Surrogate-model predictions

[estimated r²SCAN+rVV10] ruthenium aluminide (110)/trigonal silica(101̄1) junction (remark: this method failed a lab check: work of separation): work of separation = 2.15 J m-2
[estimated r²SCAN+rVV10] thorium monotelluride (110)/perovskite calcium stannate (001) junction (remark: this method failed a lab check: work of separation): work of separation = 4.03 J m-2
[estimated r²SCAN+rVV10] Fm-3m Pt(110) on Pm-3n Nb3Au(110): work of separation = 5.92 J m-2
[estimated r²SCAN+rVV10] tungsten carbide (112̄0)/Zr₃Al₃C₅(0001) junction: work of separation = 3.56 J m-2
[estimated r²SCAN+rVV10] platinum(111)/lutetium(101̄1) junction: work of separation = 5.62 J m-2
[estimated r²SCAN+rVV10] MoSi-terminated trimolybdenum silicide (001) (A15 structure)–cerium(111) interface (remark: this method has passed no lab check, and failed one on pairs that react): work of separation = 3.18 J m-2
[estimated r²SCAN+rVV10] tetrairon nitride (111)/neodymium gallate (110) junction (remark: this method failed a lab check: work of separation): work of separation = 2.15 J m-2
[estimated r²SCAN+rVV10] Im-3m Nb(110) on Pnma Nd2S3(101) (remark: this method failed a lab check: work of separation): work of separation = 1.82 J m-2
[estimated r²SCAN+rVV10] chromium tetraboride (100)/iridium(100) junction: work of separation = 6.41 J m-2
[estimated r²SCAN+rVV10] diiridium phosphide (110)/Co₂FeGa(100) junction: work of separation = 4.28 J m-2
[estimated r²SCAN+rVV10] cobalt disilicide (110)/trinickel phosphide (110) junction: work of separation = 3.11 J m-2
[estimated r²SCAN+rVV10] antimony(0001)/Ba₂TiSi₂O₈(100) junction (remark: this method failed a lab check: work of separation): work of separation = 0.31 J m-2
[estimated r²SCAN+rVV10] Fm-3m MgO(100) on I4/mmm Ca4Sb2O(001): work of separation = 0.48 J m-2
[estimated r²SCAN+rVV10] P4/mmm NbIr(100) on Pm-3m TaIr3(110): work of separation = 7.17 J m-2
[estimated r²SCAN+rVV10] yttrium dihydride (110)/calcium hydride chloride (001) junction (remark: this method failed a lab check: work of separation): work of separation = 0.47 J m-2
[estimated r²SCAN+rVV10] titanium diantimonide (110)/dysprosium(0001) junction: work of separation = 2.49 J m-2
[estimated r²SCAN+rVV10] scandium trialuminide (100)/indium(101) junction: work of separation = 1.48 J m-2
[estimated r²SCAN+rVV10] trivanadium silicide (111)/tungsten diselenide (0001) junction (remark: this method failed a lab check: work of separation): work of separation = 1.28 J m-2
[estimated r²SCAN+rVV10] nickel monosilicide (001)/Pt₂Ge₃(201) junction: work of separation = 2.41 J m-2
[estimated r²SCAN+rVV10] InGaSb₂(001) [zincblende (100)]/magnesium fluoride (110) junction: work of separation = 0.4 J m-2
[estimated r²SCAN+rVV10] vanadium pentoxide (001) (shcherbinaite structure)–ruthenium(0001) interface (remark: this method failed a lab check: a work of adhesion's change between two substrates): work of separation = 1.19 J m-2
[estimated r²SCAN+rVV10] Pm-3m FeCo(110) on C2/m Pt3Si(10-1): work of separation = 3.67 J m-2
[estimated r²SCAN+rVV10] vanadium nitride (100)/platinum diselenide (0001) junction: work of separation = 0.66 J m-2
[estimated r²SCAN+rVV10] ditantalum boride (101)/Cu₃AsS₄(010) junction (remark: this method failed a lab check: work of separation): work of separation = 3.74 J m-2